1. Ga1 Ge1 In1 Ni4 Sn1 [No. 155]: ML-r²SCAN, quasi-harmonic to first order average linear CTE at 300 K (r2SCAN) 14 ppm/°C
2. Cd1 Se2 Zn1 [No. 115], Li atom occupying a Zn lattice site (Li_{Zn}), optimal growth conditions for forming the defect: ML-r²SCAN+rVV10 with HSE06 band edges (remark: further charges may be stable) formation energy for EF in the middle of the band gap 0.1 eV
3. erbium disilicate [No. 92], I interstitial (Iᵢ): an ML model of the study of a defect (r²SCAN, against HSE06's band edges) (remark: further charges may be stable) defect formation energy at mid-gap under the most favorable growth conditions 5.8 eV
4. Dy1 Hg1(110) slab [No. 221]: ML-r²SCAN γ_surf 1.0 J/m2
5. Ca₂Si(001) (Pnma) with a HfSiS(001) (P4/nmm) overlayer: ML-r²SCAN+rVV10 with HSE06 band edges (remark: this method failed a lab check) Schottky barrier Φn 0.7 eV
6. Bi2 Cu2 O5 [No. 45]: ML-r²SCAN+rVV10 modulus of rigidity 35 GPa
7. Ca3 Ge2 Sr1 [No. 26], Li atom occupying a Sr lattice site (Li_{Sr}): ML-HSE06 (remark: further charges may be stable) (1-/0) level relative to the valence band maximum 0.0 eV
8. Ta₅Si₃ on β-Ga₂O₃(2̄01): ML-r²SCAN with HSE06 band edges (remark: this method failed a lab check) Schottky barrier Φn 0.0 eV
9. zircon-type lutetium arsenate, Mg atom occupying a Lu lattice site (Mg_{Lu}): ML-DD-RSH-CAM (remark: further charges may be stable) (1-/0) level relative to the valence band maximum 2.2 eV
10. a-Al₀.₄₉Te₀.₂₉B₀.₂₂O₁.₆₄₅: ML-r²SCAN+rVV10 (remark: a learned potential made the glass) formation energy E_f -2.4 eV/atom
11. a-Ga₀.₁₇Ag₀.₁₂Se₀.₇₁: ML-r²SCAN with HSE06's shift (remark: a learned potential made the glass; this method failed a lab check) predicted optical band gap (Tauc) 1.0 eV
12. Ba1 Bi2 Fr1 Ra1 Rb1(010) slab [No. 26]: ML-r²SCAN valence band maximum below the vacuum level 2.2 eV
13. CaLa5Ga3Co9Pd2 [Cm]: ML-r²SCAN K0 79 GPa
14. Ac4 Cu3 O12 W1 [No. 167], 300 K: ML-r²SCAN+U κL (isotopically pure) 2.1 W m⁻¹ K⁻¹
15. Cs1 Dy1 Mg1 Te3(010) slab [No. 63]: ML-r²SCAN+rVV10 (remark: 4f levels left out) valence band maximum below the vacuum level 3.1 eV
16. C48 Mg31 W1 [No. 8]: ML-HSE06 predicted band gap 1.3 eV
17. C6 Hf3 N2 Sc2 Zr3 [No. 121]: ML-r²SCAN predicted band gap 0.0 eV
18. K₂CrCl₅·4H₂O [No. 15]: ML-r²SCAN+U average electron effective mass 13 m_0
19. B1 Ge1 Li1 O4 [No. 82], Al atom occupying a Ge lattice site (Al_{Ge}): ML-HSE06 (remark: further charges may be stable) (1-/0) level relative to the valence band maximum 1.3 eV
20. a-Al₀.₅₆Ta₀.₂₄Zr₀.₁₇Si₀.₀₃O₁.₈₄: ML-r²SCAN+rVV10 (remark: a learned potential made the glass) Young's modulus 131 GPa
21. Al2 S1 Te2 [No. 59], Al-site vacancy (V_{Al}), optimal growth conditions for forming the defect: ML-r²SCAN+rVV10 with HSE06 band edges (remark: further charges may be stable) formation energy for EF in the middle of the band gap 1.7 eV
22. In1 Ni4 Si3 Y2 [No. 115]: ML-r²SCAN E_f -0.7 eV/atom
23. Ba2 Ge1 Ru4 Si3 [No. 115]: ML-r²SCAN predicted band gap 0.0 eV
24. InAsP (P fraction 0.8125)/In₀.₅Al₀.₅As₀.₅₆₂₅P₀.₄₃₇₅ interface, (001) orientation, at the in-plane lattice constant of InP: ML-HSE06 + spin-orbit coupling (remark: this method failed a lab check) VBM of the first layer relative to the second layer 0.1 eV
25. Ge1 K1 O2 Rb1 S1 [No. 2]: ML-HSE06 predicted band gap 4.3 eV
26. Ba2 Hg1 S5 Ti1 [No. 36]: ML-r²SCAN+rVV10 E_f -1.7 eV/atom
27. O13 Ra1 Zr6 [No. 2]: ML-r²SCAN direction-averaged phonon thermal conductivity of the isotopically pure crystal at 300 K from the Boltzmann transport equation with r2SCAN 4 W m⁻¹ K⁻¹
28. Sc2Zn2H5F5 [P21], (10-1) surface: ML-r²SCAN γ_surf 0.4 J/m2
29. In1 Mg5 Pd4 [No. 123]: ML-r²SCAN E_f -0.6 eV/atom
30. Ba1 Pd1 Zn1 [No. 12], neutral Ba-site vacancy (V_{Ba}), Ba-rich limit: ML-r²SCAN formation enthalpy 2.3 eV
31. NbAl₃ on Si(001), with S segregated at the interface: ML-r²SCAN interface energy E_int 1.1 J/m2
32. Mn1 Pt6 Si1 Zn1 [No. 44]: ML-r²SCAN, quasi-harmonic to first order average linear CTE at 300 K (r2SCAN) 10 ppm/°C